Estimates from a network trained on simulations for materials that may not exist (not first-principles results).

With ML-r2SCAN with HSE06 band edges, we obtain for Au on a SiGe(110) substrate (remark: this method failed a lab check) a Schottky barrier to the conduction band of 0.82 eV.
With ML-r2SCAN with HSE06 band edges, we obtain for IrGe on a 6H-SiC(0001) substrate (remark: this method failed a lab check) a Schottky barrier to the conduction band of 1.51 eV.
Calculations on Ta2Ni on a Si(110) substrate with ML-r2SCAN with HSE06 band edges (remark: this method failed a lab check) yield a Schottky barrier to the conduction band of 0.49 eV.
Calculations on ScNi5 on a SiGe(001) substrate with ML-r2SCAN with HSE06 band edges (remark: this method failed a lab check) yield a Schottky barrier to the conduction band of 0.53 eV.
With ML-r2SCAN with HSE06 band edges, we obtain for Ta2Ni on a Si(111) substrate, with Te segregated at the interface (remark: this method failed a lab check) a Schottky barrier to the conduction band of 0.36 eV.
With ML-r2SCAN with HSE06 band edges, we obtain for Ir2P on an InAlAs2(110) substrate (remark: this method failed a lab check) a Schottky barrier to the conduction band of 0.51 eV.
With ML-r2SCAN with HSE06 band edges, we obtain for ScGa3 on an AlAs(001) substrate (remark: this method failed a lab check) a Schottky barrier to the conduction band of 0.59 eV.
With ML-r2SCAN with HSE06 band edges, we obtain for Zr2Co on an AlGaSb2(110) substrate (remark: this method failed a lab check) a Schottky barrier to the conduction band of 0.32 eV.
Calculations on ZrGe on a β-Ga2O3(100) substrate with ML-r2SCAN with HSE06 band edges (remark: this method failed a lab check) yield a Schottky barrier to the conduction band of 0.16 eV.
With ML-r2SCAN with HSE06 band edges, we obtain for Sc3Si5 on Ge(110) (remark: this method failed a lab check) a Schottky barrier to the conduction band of 0.44 eV.
Calculations on Zr5Si3 on Ga2AsP(001) with ML-r2SCAN with HSE06 band edges (remark: this method failed a lab check) yield a Schottky barrier to the conduction band of 0.96 eV.
Calculations on VNi2Ga on a ZnO(0001) substrate with ML-r2SCAN with HSE06 band edges (remark: this method failed a lab check) yield a Schottky barrier to the conduction band of -0.62 eV.
Calculations on MoNi4 on an InAlP2(001) substrate with ML-r2SCAN with HSE06 band edges (remark: this method failed a lab check) yield a Schottky barrier to the conduction band of 1.13 eV.
Calculations on BaGe6 on a Si(110) substrate with ML-r2SCAN with HSE06 band edges (remark: this method failed a lab check) yield a Schottky barrier to the conduction band of 0.68 eV.
Calculations on ScB2 on an InP(001) substrate with ML-r2SCAN with HSE06 band edges (remark: this method failed a lab check) yield a Schottky barrier to the conduction band of 0.24 eV.
Calculations on VRh on a Ga2AsSb(110) substrate with ML-r2SCAN with HSE06 band edges (remark: this method failed a lab check) yield a Schottky barrier to the conduction band of 0.14 eV.
With ML-r2SCAN with HSE06 band edges, we obtain for TaN on a SiGe(110) substrate (remark: this method failed a lab check) a Schottky barrier to the conduction band of 0.77 eV.
Calculations on WIr on Ga2AsP(001) with ML-r2SCAN with HSE06 band edges (remark: this method failed a lab check) yield a Schottky barrier to the conduction band of 1.04 eV.
Calculations on PdSi on a H-terminated diamond(111) substrate with ML-r2SCAN with HSE06 band edges (remark: this method failed a lab check) yield a Schottky barrier to the conduction band of 4.73 eV.
Calculations on HfSi2 on a 6H-SiC(000-1) substrate with ML-r2SCAN with HSE06 band edges (remark: this method failed a lab check) yield a Schottky barrier to the conduction band of 1.45 eV.
Calculations on VSi2 on a GaN(10-10) substrate with ML-r2SCAN with HSE06 band edges (remark: this method failed a lab check) yield a Schottky barrier to the conduction band of 0.66 eV.
Calculations on ScIr on an InAlAs2(001) substrate with ML-r2SCAN with HSE06 band edges (remark: this method failed a lab check) yield a Schottky barrier to the conduction band of 0.44 eV.
Calculations on Nb3Ga on ZnSe(001) with ML-r2SCAN with HSE06 band edges (remark: this method failed a lab check) yield a Schottky barrier to the conduction band of 1.20 eV.
With ML-r2SCAN with HSE06 band edges, we obtain for Ta2Si on a BP(001) substrate (remark: this method failed a lab check) a Schottky barrier to the conduction band of 1.07 eV.
With ML-r2SCAN with HSE06 band edges, we obtain for Ca on a ZnO(0001) substrate (remark: this method failed a lab check) a Schottky barrier to the conduction band of -0.03 eV.
Calculations on Nb3Rh on a CdZnTe2(001) substrate with ML-r2SCAN with HSE06 band edges (remark: this method failed a lab check) yield a Schottky barrier to the conduction band of 0.84 eV.
With ML-r2SCAN with HSE06 band edges, we obtain for Zr5Ge3 on a Si(001) substrate (remark: this method failed a lab check) a Schottky barrier to the conduction band of 0.26 eV.
With ML-r2SCAN with HSE06 band edges, we obtain for TiZn3 on a GaAs(001) substrate (remark: this method failed a lab check) a Schottky barrier to the conduction band of 0.53 eV.
With ML-r2SCAN with HSE06 band edges, we obtain for ZrB12 on a 6H-SiC(000-1) substrate (remark: this method failed a lab check) a Schottky barrier to the conduction band of 1.50 eV.
With ML-r2SCAN with HSE06 band edges, we obtain for VPt on a c-BN(001) substrate (remark: this method failed a lab check) a Schottky barrier to the conduction band of 3.34 eV.
With ML-r2SCAN with HSE06 band edges, we obtain for PdBi2 on a ZnO(000-1) substrate (remark: this method failed a lab check) a Schottky barrier to the conduction band of 0.62 eV.
With ML-r2SCAN with HSE06 band edges, we obtain for Hf2Au on a 3C-SiC(110) substrate (remark: this method failed a lab check) a Schottky barrier to the conduction band of 0.40 eV.